BaZr(BO3)2 in R-3c, Zr on Ba's site by ML-r2SCAN with HSE06 band edges (remark: further charges may be stable) => transition level below conduction band (+1/0) 1.55 eV
ZnGeAsP in Cc, vacant germanium site (Vac_Ge) by ML-r2SCAN with HSE06 band edges (remark: further charges may be stable) => transition level below conduction band (+1/0) 1.38 eV
Ga7AlAs8 in Fmm2, Si on Ga's site by ML-r2SCAN with HSE06 band edges (remark: further charges may be stable) => transition level below conduction band (+1/0) 0.00 eV
Sr2MgBiSb (strontium magnesium bismuth antimonide) in Cmc21, lanthanum substituting for strontium (La_Sr) by ML-r2SCAN+rVV10 with HSE06 band edges (remark: further charges may be stable) => transition level below conduction band (+1/0) 0.00 eV
Se (selenium) in P3121, zinc on a lattice site (Zn_Se) by ML-r2SCAN+rVV10 with HSE06 band edges (remark: further charges may be stable) => transition level below conduction band (+1/0) 1.27 eV
Y3AlO6 (yttrium aluminum oxide) in Cmc21, zirconium substituting for aluminum (Zr_Al) by ML-r2SCAN with HSE06 band edges (remark: further charges may be stable) => transition level below conduction band (+1/0) 1.12 eV
ordered Hf0.5Ti0.5O2 in P-1, chlorine substituting for oxygen (Cl_O) by ML-HSE06 (remark: further charges may be stable) => transition level below conduction band (+1/0) 1.06 eV
ordered ZnSn0.5Si0.5N2 in Pmn21, indium substituting for zinc (In_Zn) by ML-HSE06 (remark: further charges may be stable) => transition level below conduction band (+1/0) 0.01 eV
Ba2GaGeN in P21/m, hydrogen in an interstitial position (H_i) by ML-r2SCAN+rVV10 with HSE06 band edges (remark: further charges may be stable) => transition level below conduction band (+1/0) 0.00 eV
Cs2CdGeTe2Se2 in C2, barium substituting for cesium (Ba_Cs) by ML-r2SCAN+rVV10 with HSE06 band edges (remark: further charges may be stable) => transition level below conduction band (+1/0) 0.26 eV
Cu2BeSnSe4 (copper beryllium tin selenide) in I-4, aluminum substituting for beryllium (Al_Be) by ML-HSE06 (remark: further charges may be stable) => transition level below conduction band (+1/0) 0.01 eV
NaPO3NH3 (monosodium phosphoramidate) in P63, vacant hydrogen site (Vac_H) by ML-HSE06 (remark: further charges may be stable) => transition level below conduction band (+1/0) 5.84 eV
ordered GaSb0.125As0.875 in Pmn21, tin substituting for gallium (Sn_Ga) by ML-r2SCAN with HSE06 band edges (remark: further charges may be stable) => transition level below conduction band (+1/0) 0.00 eV
TiCrFeGa intermetallic in F-43m, selenium substituting for chromium (Se_Cr) by ML-DD-RSH-CAM (remark: further charges may be stable) => transition level below conduction band (+1/0) 0.21 eV
Hf3Ni4Bi4 intermetallic in I-42m, hydrogen in an interstitial position (H_i) by ML-r2SCAN with HSE06 band edges (remark: further charges may be stable) => transition level below conduction band (+1/0) 0.01 eV
BiScS3 (bismuth scandium sulfide) in P21/m, phosphorus substituting for sulfur (P_S) by ML-HSE06 (remark: further charges may be stable) => transition level below conduction band (+1/0) 1.34 eV
MgTe (magnesium telluride) in P63/mmc, hydrogen in an interstitial position (H_i) by ML-r2SCAN+rVV10 with HSE06 band edges (remark: further charges may be stable) => transition level below conduction band (+1/0) 0.22 eV
ZnSnAsP in I212121, Sb on Sn's site by ML-r2SCAN with HSE06 band edges (remark: further charges may be stable) => transition level below conduction band (+1/0) 0.08 eV
MgZn2S3 (magnesium zinc sulfide) in Fdd2, sulfur on the magnesium site (S_Mg) by ML-DD-RSH-CAM (remark: further charges may be stable) => transition level below conduction band (+1/0) 3.11 eV
MgB2O4 (magnesium metaborate) in Aem2, vacant boron site (Vac_B) by ML-r2SCAN with HSE06 band edges (remark: further charges may be stable) => transition level below conduction band (+1/0) 6.53 eV
ordered Mg0.8Zn0.2O in C2/m, aluminum substituting for zinc (Al_Zn) by ML-HSE06 (remark: further charges may be stable) => transition level below conduction band (+1/0) 0.00 eV
SrBi6V4O20 in P-1, Br on O's site by ML-r2SCAN with HSE06 band edges (remark: further charges may be stable) => transition level below conduction band (+1/0) 1.44 eV
MgZrRhIn intermetallic in F-43m, hydrogen in an interstitial position (H_i) by ML-HSE06 (remark: further charges may be stable) => transition level below conduction band (+1/0) 0.01 eV
In2AsP in P-4m2, Pr on In's site by ML-r2SCAN+rVV10 with HSE06 band edges (remark: further charges may be stable; 4f levels left out) => transition level below conduction band (+1/0) 1.00 eV